Approximate values from a learned model for materials that may not exist (not calculations).

## Cu2MgS6 in C2/m
ML-r2SCAN+rVV10 results
mean phonon frequency: 228 cm-1

## Fe6GaGe in P63/mmc
ML-r2SCAN meta-GGA results
permittivity at 633 nm (ε1): -2.5

## BaRhInGa in P4/nmm
ML-r2SCAN meta-GGA results
predicted band gap with spin-orbit coupling: 0.00 eV

## Ca3Zn4Co2N6 in I4/mcm
ML-r2SCAN meta-GGA results
largest atomic moment: 1.79 μB

## CoAlTeO6 in P4_2nm
ML-r2SCAN+U and HSE06 results
size of hydrostatic d: 0.13 pC/N

## TaNb3B2Sb2 in C2/m
ML-r2SCAN meta-GGA results
states at the Fermi level: 0.284 per eV per atom

## Y3Al3Si2 in Cmcm
ML-r2SCAN meta-GGA results
daylight through a 10 nm film: 24.5 %

## TlZnAuO2 in Ima2
ML-r2SCAN meta-GGA results
net magnetic moment: 0.000 μB/atom

## ZrMn2GeC in Cmcm
ML-r2SCAN meta-GGA results
width of hyperbolic range: 0.000 eV

## C11H15YO2 in P21
ML-r2SCAN+rVV10 results
distance to the next conduction band: 0.02 eV

## CaLa7 in Fm-3m
ML-r2SCAN meta-GGA results
density: 5.39 g/cm³

## AlSi in P2_1/m
ML-r2SCAN meta-GGA results
daylight through a 10 nm film: 16.8 %